Within ML-DFT-r2SCAN, BiPaO4 [C2/c] (at T = 300 K) is found to have a CV per unit volume of 2.37 MJ/(m³ K). Within ML-DFT-r2SCAN, LiAg3Ru2O6 [C2/m] (at T = 300 K) is found to have a CV per unit volume of 2.69 MJ/(m³ K). H2CuPO [P2_1/m] (at T = 300 K) was studied in ML-DFT-r2SCAN, where its CV per unit volume equals 2.04 MJ/(m³ K). Within ML-DFT-r2SCAN, La2Si2O7 [C2/m] (at 300 K) is found to have a CV per unit volume of 1.94 MJ/(m³ K). Within ML-DFT-r2SCAN, CaZnAs2O7 [P21/c] (at 300 K) is found to have a CV per unit volume of 2.36 MJ/(m³ K). NiSb3O6 [P-1] (at T = 300 K) was studied in ML-r2SCAN+U, where its CV per unit volume equals 2.14 MJ/(m³ K). Na3Mg3TaS3O16 [P2/c] (at 300 K) was studied in ML-DFT-r2SCAN, where its CV per unit volume equals 2.42 MJ/(m³ K). Within ML-r2SCAN+rVV10, ScAlSe3 [Pnma] (at T = 300 K) is found to have a CV per unit volume of 1.51 MJ/(m³ K).